orthorhombic Zn2Ni20MoB6 (space group Imm2, #44), (011) facet by ML-DFT-r2SCAN → vacuum work function 4.82 eV
silicon zinc aluminum oxide glass (Zn/(Si+Zn+Al) = 0.42, Al/(Si+Zn+Al) = 0.02) by ML-r²SCAN with HSE06's shift (remark: a learned potential made the glass; this method failed a lab check) → predicted Tauc gap 4.34 eV
monoclinic ZrTl2Se3 (space group P2_1/m, #11) by ML-r²SCAN and r²SCAN+rVV10 → electronic contribution to the dielectric constant 9.9
monoclinic RuPtCd2O6 (space group P2_1/c, #14), interstitial Au atom, at the chemical potential limit most favorable to the defect by ML-r²SCAN with HSE06 band edges (remark: further charges may be stable) → defect formation energy at mid-gap 4.64 eV
monoclinic CdLi2SiSe3S (space group Cm, #8), (021) facet by ML-DFT-r2SCAN → surface energy σ 0.42 J m⁻²
TiCr2 (space group Fd-3m), Cr and Ti on each other's sites, charge: 0 by ML-DFT-r2SCAN → E_f (close antisite pair) 2.16 eV
β-AlIn0.5Ga0.5O3/β-In0.25Ga1.75O3 (substrate: β-Ga2O3(−201)) by an ML model of a dielectric-dependent hybrid + spin-orbit coupling (remark: this method failed a lab check) → conduction-band edge of β-In0.25Ga1.75O3 above that of β-AlIn0.5Ga0.5O3 -0.33 eV
Co(0001) on top of graphite-type C(0001) by ML-r²SCAN+rVV10 (remark: this method failed a lab check) → work of separation (WoS) 0.47 J m⁻²
hafnium tantalum aluminum oxide glass (Ta/(Hf+Ta+Al) = 0.36, Al/(Hf+Ta+Al) = 0.08) by ML-r²SCAN+rVV10 (remark: a learned potential made the glass) → E-modulus 128 GPa
orthorhombic GaYO3 (space group Pnma, #62), interstitial Br atom by an ML model of the study of a defect (r²SCAN, against HSE06's band edges) (remark: further charges may be stable) → E_f(defect) at E_F = (E_V + E_C)/2 for the most favorable chemical potentials 8.67 eV
rhombohedral Bi3SbS6 (space group R-3m, #166) by ML-r²SCAN+rVV10 → m_h* 0.79 m_e
CoAl(110) on ZrO2(100) (polar orthorhombic hafnia structure) by ML-r²SCAN+rVV10 with HSE06 band edges → Schottky barrier Φ_n 1.50 eV